Values estimated by a neural network (not simulated directly)

Q: What does ML-r²SCAN+U+rVV10 give for Mg3NiO4 (magnesium nickel oxide) (space group No. 83)?
A: The mh is 2.5 mₑ.

Task: estimate the ML-r²SCAN with hybrid band edges result for Sc0.8Si0.2O1.5 deposited on 4H-SiC (remark: a learned potential made the glass; this method failed a lab check).
Answer: conduction band offset ΔEc (positive if lower in the semiconductor) 1.1 eV

Task: estimate the ML-r²SCAN result for Ba3(PO4)2 (space group No. 14) (calculated at 300 K).
Answer: lattice thermal conductivity without isotope scattering 1.1 W m-1 K-1

Q: What does an ML model of a dielectric-dependent hybrid + SOC give for the KSb0.5Nb0.5O3–NaNbO3 heterointerface, coherently strained to (001)-oriented Sr0.5Pb0.5Sn0.75Ti0.25O3 (remark: this method failed a lab check)?
A: The conduction band offset ΔEc (positive if lower in the first layer) is -0.9 eV.

Task: estimate the ML-HSE06 + SOC result for MgTe/Hg0.125Cd0.875Te on ZnTe(001) (remark: this method failed a lab check).
Answer: conduction band offset ΔEc (positive if lower in the first layer) -1.1 eV

Q: What does ML-r²SCAN give for LaSnS3 (lanthanum tin sulfide) (space group No. 12)?
A: The modulus of rigidity is 24 GPa.

Task: estimate the ML-r²SCAN result for the Mg-Au-Sn compound MgAu2Sn3 (space group No. 156).
Answer: predicted band-gap energy 0.0 eV

Task: estimate the ML-r²SCAN+rVV10 result for a Cs2S3(010) [Cmc2_1]/Sb2TeSe2(0001) [R3m] junction (remark: this method failed a lab check).
Answer: work of separation (WoS) 0.3 J/m²

Q: What does ML-r²SCAN give for Sc2ZrWO8 (scandium zirconium tungsten oxide) (space group No. 82) (remark: without LO-TO splitting)?
A: The highest Γ-point phonon frequency is 824 cm^-1.

Q: What does ML-r²SCAN give for Ra4Ge4Se3O9 (001) (space group No. 62)?
A: The surface energy γ is 0.4 J/m².

Q: What does ML-r²SCAN+rVV10 with HSE06 band edges give for Ir(001) in contact with GaN(10−10)?
A: The Schottky barrier Φn is 1.7 eV.

Task: estimate the ML-r²SCAN result for SrPd3Sb2 (strontium palladium antimonide) (space group No. 12).
Answer: Drude plasma energy ħΩ_p 3.2 eV

Q: What does ML-HSE06, on the structure from r²SCAN give for B4O3N2 (space group No. 42)?
A: The high-frequency relative permittivity is 2.8.

Task: estimate the ML-r²SCAN result for Ge2Pt5Sb (112) (space group No. 139).
Answer: vacuum work function 4.7 eV

Q: What does ML-r²SCAN with hybrid band edges give for amorphous PdO2 on GaN (remark: a learned potential made the glass; this method failed a lab check)?
A: The conduction band offset ΔEc (positive if lower in the semiconductor) is 0.2 eV.

Q: What does ML-r²SCAN give for Y3WC3 (space group Cmcm)?
A: The predicted band-gap energy is 0.0 eV.

Task: estimate the ML-r²SCAN+rVV10 with HSE06 band edges result for a film of PtP2(100) [Pa-3] on OsAl2(001) [I4/mmm].
Answer: valence band offset ΔEv (positive if lower in the substrate) 0.1 eV

Q: What does ML-r²SCAN+rVV10 give for an AgGaS2(101) [I-42d]/ZnAl2O4(100) [Fd-3m] junction (remark: this method failed a lab check)?
A: The work of separation (WoS) is 1.7 J/m².

Task: estimate the ML-r²SCAN result for amorphous Al41Si27B18Ca14 oxide (remark: a learned potential made the glass).
Answer: εs 6.5

Q: What does ML-DD-RSH-CAM give for substitutional N on the Te site in Zn2OTe (space group No. 122) (remark: further charges may be stable)?
A: The (+1/0) defect level above the top of the valence band is 0.2 eV.

Task: estimate the ML-r²SCAN result for CaVO3F (space group No. 116).
Answer: high-frequency relative permittivity 3.7

Task: estimate the ML-r²SCAN+rVV10 with HSE06 band edges result for Te on Sb's site in Li2SbS3 (space group P-1) (in the growth that favours it most) (remark: further charges may be stable).
Answer: defect formation energy with EF halfway between the VBM and CBM 0.9 eV

Task: estimate the ML-r²SCAN result for Y20Si3Sn2P5Se10 (space group I4mm).
Answer: predicted band-gap energy 0.0 eV

Task: estimate the ML-r²SCAN+rVV10 result for SrRu2Te5 (strontium ruthenium telluride) (space group No. 1).
Answer: bulk modulus K 51 GPa